Values estimated by a neural network for possibly hypothetical materials (not simulated directly):

* monoclinic Pb3O6Se in No. 11: ML-r²SCAN and r²SCAN+rVV10 static k value 19.7
* monoclinic W3O13P2 in No. 11, evaluated at temperature T = 300 K: ML-r²SCAN+U isotope-pure lattice thermal conductivity (LTC) 4.0 W/mK
* triclinic W2MgLi2O8 in No. 2: ML-r²SCAN+U shear modulus 54 GPa
* monoclinic ordered Ga0.75In0.25Se in No. 4: ML-r²SCAN+rVV10 bulk modulus 26.9 GPa
* Ni3Hf on amorphous HfSiO4: ML-DFT-r2SCAN (remark: a learned potential made the glass) unrelaxed work of adhesion 1.64 J/m^2
* orthorhombic BaThV2O8 in No. 43: ML-DFT-r2SCAN CBM effective mass 4.1 m₀
* monoclinic C2H5ClN6PbS in No. 14: ML-r²SCAN+rVV10 valence-band hole effective mass 4.1 m₀
* trigonal GdLaRb2O4 in No. 164: ML-DFT-r2SCAN ΔH_f -2.85 eV/atom
* SrMgHgF6 in P-31c: ML-r²SCAN+U (remark: without LO-TO splitting) highest-frequency Γ mode without LO–TO splitting 478 cm-1
* In0.1875Al0.125Ga0.6875As0.75P0.25/GaAs0.5625P0.4375 on GaAs0.6875P0.3125(110): ML-HSE06+SOC (remark: this method failed a lab check) ΔE_v (In0.1875Al0.125Ga0.6875As0.75P0.25 relative to GaAs0.5625P0.4375) 0.16 eV
* amorphous Si70Ge19Nb11 oxide: ML-r²SCAN+rVV10 (remark: a learned potential made the glass) modulus of elasticity 58 GPa
* tetragonal AlYCaO4 in No. 107: ML-DFT-r2SCAN high-frequency relative permittivity 3.77
* La3As7O20 in Cmcm: ML-DFT-r2SCAN estimated energy band gap 3.88 eV
* NaAgAl2S4 in Pc, interstitial S: ML-r²SCAN+rVV10 with HSE06 band edges (remark: further charges may be stable) donor level (+/0) above E_v 0.61 eV
* Y3Ti–a-SiO2 interface: ML-DFT-r2SCAN (remark: a learned potential made the glass; this method failed a lab check) metal gate effective work function 3.21 eV
* tetragonal TcNbN in No. 129: ML-DFT-r2SCAN bulk modulus 318 GPa
* cubic Nb2HfO7 in No. 205, (100) surface plane: ML-r²SCAN+U IP 8.60 eV
* Sn–Zn–In–O glass (20.8 at.% Sn, 13.1 at.% Zn, 4.6 at.% In and 61.5 at.% O): ML-r²SCAN+rVV10 (remark: a learned potential made the glass) modulus of elasticity 118 GPa
* amorphous Cu51Mg49 oxide: ML-r²SCAN with HSE06's shift (remark: a learned potential made the glass; this method failed a lab check) estimated Tauc gap 3.37 eV
* Lu–Ta–Zr–O glass (30.9 at.% Lu, 4.9 at.% Ta, 1.9 at.% Zr and 62.3 at.% O): ML-r²SCAN+rVV10 (remark: a learned potential made the glass) per-atom formation energy -3.65 eV/atom
* cubic CaTe in No. 225, Te vacancy: ML-r²SCAN+rVV10 with HSE06 band edges (remark: further charges may be stable) donor level (+/0) above E_v 1.85 eV
* Ca3Au4Bi in R-3m: ML-DFT-r2SCAN estimated energy band gap 0.00 eV
* Cs2Cd6Te7 in P42nm: ML-r²SCAN+rVV10 shear modulus 10.8 GPa
* Ca2W2TiSn3O14 in P21/c: ML-DFT-HSE06 estimated energy band gap 2.26 eV
* amorphous Sb2S87Y11: ML-r²SCAN+rVV10 (remark: a learned potential made the glass) per-atom formation energy -0.28 eV/atom
* K3HfZnCu3Te7 in P-1: ML-DFT-r2SCAN estimated energy band gap 0.25 eV
* amorphous Si67La24Al9 oxide: ML-r²SCAN+rVV10 (remark: a learned potential made the glass) per-atom formation energy -3.20 eV/atom
* orthorhombic Sc8Mg21Sr3N24 in No. 18, (001) surface plane: ML-DFT-r2SCAN IP 2.71 eV
* Ba2IrSb2 in C2/m: ML-DFT-PBEsol ΔH_f -0.72 eV/atom
* Si–Ti–Y–O glass (23.1 at.% Si, 7.5 at.% Ti, 3.4 at.% Y and 66.1 at.% O): an ML model of a learned potential ρ_mass 2.72 g cm⁻³
* rhombohedral Ta3TiHg3TlO14 in No. 166: ML-r²SCAN+rVV10 estimated energy band gap 1.23 eV
* orthorhombic Co2CdV2Se7 in No. 40: ML-DFT-HSE06 estimated energy band gap 1.37 eV